{"compound": "Cs (110) [Im-3m] contact to SrO (100) [Fm-3m]", "method": "ML-r2SCAN+rVV10 with HSE06 band edges", "remark": "this method failed a lab check", "n-SBH [eV]": 1.34}
{"compound": "LaCu2 (10-11) [P6/mmm] contact to Te2SO7 (110) [Pmn2_1]", "method": "ML-r2SCAN+rVV10 with HSE06 band edges", "remark": "this method failed a lab check", "n-SBH [eV]": 1.92}
{"compound": "Co (100) [Fm-3m] contact to HfSe2 (0001) [P-3m1]", "method": "ML-r2SCAN+rVV10 with HSE06 band edges", "remark": "this method failed a lab check", "n-SBH [eV]": 0.16}
{"compound": "Cmcm NiB(010) on Pnma YScO3(001)", "method": "ML-r2SCAN+rVV10 with HSE06 band edges", "remark": "this method failed a lab check", "n-SBH [eV]": 3.41}
{"compound": "NbN (100) [Fm-3m] contact to CaMg2Bi2 (0001) [P-3m1]", "method": "ML-r2SCAN+rVV10 with HSE06 band edges", "remark": "this method failed a lab check", "n-SBH [eV]": 0.51}
{"compound": "MoTe2 (001) [P2_1/m] contact to RuSb2 (010) [Pnnm], lattice match 3", "method": "ML-r2SCAN+rVV10 with HSE06 band edges", "remark": "this method failed a lab check", "n-SBH [eV]": -0.03}
{"compound": "P4/mmm FePd(101) on C2/c Y2SiO5(11-1)", "method": "ML-r2SCAN+rVV10 with HSE06 band edges", "remark": "this method failed a lab check", "n-SBH [eV]": 2.46}
{"compound": "PtTe (0001) [R-3m] contact to MoS2 (0001) [P6_3/mmc]", "method": "ML-r2SCAN+rVV10 with HSE06 band edges", "remark": "this method failed a lab check", "n-SBH [eV]": 0.63}
{"compound": "TbMg (110) [Pm-3m] contact to ZnS (10-10) [P6_3mc] [4H polytype], lattice match 3", "method": "ML-r2SCAN+rVV10 with HSE06 band edges", "remark": "this method failed a lab check; 4f levels left out", "n-SBH [eV]": 0.91}
{"compound": "I41md NbAs(001) on Fm-3m SrSe(100)", "method": "ML-r2SCAN+rVV10 with HSE06 band edges", "remark": "this method failed a lab check", "n-SBH [eV]": 0.33}
{"compound": "FePt (001) [P4/mmm] contact to Ge (110) [Fd-3m]", "method": "ML-r2SCAN+rVV10 with HSE06 band edges", "remark": "this method failed a lab check", "n-SBH [eV]": 0.63}
{"compound": "Rh (100) [Fm-3m] contact to CaF2 (111) [Fm-3m]", "method": "ML-r2SCAN+rVV10 with HSE06 band edges", "remark": "this method failed a lab check", "n-SBH [eV]": 3.93}
{"compound": "ZrSi2 (021) [Cmcm] contact to AgCd2GaS4 (100) [Pmn2_1], lattice match 2", "method": "ML-r2SCAN+rVV10 with HSE06 band edges", "remark": "this method failed a lab check", "n-SBH [eV]": 0.33}
{"compound": "Ag (111) [Fm-3m] contact to GeO2 (100) [P4_2/mnm], lattice match 2", "method": "ML-r2SCAN+rVV10 with HSE06 band edges", "remark": "this method failed a lab check", "n-SBH [eV]": -0.22}
{"compound": "TbAs (100) [Fm-3m] contact to BaS (100) [Fm-3m]", "method": "ML-r2SCAN+rVV10 with HSE06 band edges", "remark": "this method failed a lab check; 4f levels left out", "n-SBH [eV]": 0.99}
{"compound": "YB12 (110) [Fm-3m] contact to ThOTe (001) [P4/nmm]", "method": "ML-r2SCAN+rVV10 with HSE06 band edges", "remark": "this method failed a lab check", "n-SBH [eV]": -0.16}
{"compound": "NiGe (101) [Pnma] contact to InF3 (10-11) [R-3c]", "method": "ML-r2SCAN+rVV10 with HSE06 band edges", "remark": "this method failed a lab check", "n-SBH [eV]": 1.25}
{"compound": "Fd-3m ZrMo2(110) on I4/mmm SrO2(001)", "method": "ML-r2SCAN+rVV10 with HSE06 band edges", "remark": "this method failed a lab check", "n-SBH [eV]": 2.39}
{"compound": "HfSi2 (010) [Cmcm] contact to MgB7 (010) [Imma]", "method": "ML-r2SCAN+rVV10 with HSE06 band edges", "remark": "this method failed a lab check", "n-SBH [eV]": 1.00}
{"compound": "P63/mmc Sm(0001) on Cm ScAl3N4(010) [wurtzite (11-20)]", "method": "ML-r2SCAN+rVV10 with HSE06 band edges", "remark": "this method failed a lab check; 4f levels left out", "n-SBH [eV]": 1.97}
{"compound": "PtCoO2 (01-12) [R-3m] contact to Ta3N5 (001) [Cmcm]", "method": "ML-r2SCAN+rVV10 with HSE06 band edges", "remark": "this method failed a lab check", "n-SBH [eV]": 1.00}
{"compound": "BaPd (010) [Cmcm] contact to La2O3 (110) [Ia-3]", "method": "ML-r2SCAN+rVV10 with HSE06 band edges", "remark": "this method failed a lab check", "n-SBH [eV]": 0.95}
{"compound": "Mo2N (101) [I4_1/amd] contact to AlSb (111)B [F-43m], lattice match 3", "method": "ML-r2SCAN+rVV10 with HSE06 band edges", "remark": "this method failed a lab check", "n-SBH [eV]": 1.04}
{"compound": "Co2MnSn (111) [Fm-3m] contact to Ta3N5 (001) [Cmcm]", "method": "ML-r2SCAN+rVV10 with HSE06 band edges", "remark": "this method failed a lab check", "n-SBH [eV]": 0.28}
{"compound": "P6/mmm YCu5(0001) on Cc Ga2Se3(010)", "method": "ML-r2SCAN+rVV10 with HSE06 band edges", "remark": "this method failed a lab check", "n-SBH [eV]": 0.72}
{"compound": "Ir (100) [Fm-3m] contact to C (111) [Fd-3m]", "method": "ML-r2SCAN+rVV10 with HSE06 band edges", "remark": "this method failed a lab check", "n-SBH [eV]": 4.36}
{"compound": "Bi (01-12) [R-3m] contact to B6P (10-11) [R-3m], lattice match 3", "method": "ML-r2SCAN+rVV10 with HSE06 band edges", "remark": "this method failed a lab check", "n-SBH [eV]": 1.63}
{"compound": "YAg (111) [Pm-3m] contact to CoF2 (100) [P4_2/mnm], lattice match 4", "method": "ML-r2SCAN+rVV10 with HSE06 band edges", "remark": "this method failed a lab check", "n-SBH [eV]": 2.05}
{"compound": "P-62m TaN(10-10) on P4/nmm SnO(001)", "method": "ML-r2SCAN+rVV10 with HSE06 band edges", "remark": "this method failed a lab check", "n-SBH [eV]": -0.16}
{"compound": "CoGa (110) [Pm-3m] contact to La2Si2O7 (011) [P2_1/c]", "method": "ML-r2SCAN+rVV10 with HSE06 band edges", "remark": "this method failed a lab check", "n-SBH [eV]": 4.41}
{"compound": "Ti (0001) [P6_3/mmc] contact to BiVO4 (110) [C2/c]", "method": "ML-r2SCAN+rVV10 with HSE06 band edges", "remark": "this method failed a lab check", "n-SBH [eV]": 0.24}
{"compound": "Pbcn Mo2C(101) on Pnma BaBr2(001)", "method": "ML-r2SCAN+rVV10 with HSE06 band edges", "remark": "this method failed a lab check", "n-SBH [eV]": 1.32}